Values estimated by a neural network for known or invented materials (not simulated directly):

- Ba2Mg(BO3)2 [C2/m, #12], Va_O center, in the growth regime where the defect forms most readily: ML-r²SCAN with HSE06 band edges (remark: further charges may be stable) formation energy ΔE_f with the Fermi level at the center of the bandgap 1.5 eV